Sr30Bi14O9 in P-3 by ML-r2SCAN shifted to the HSE06 gap with spin–orbit coupling → birefringence at a wavelength of 589 nm 0.177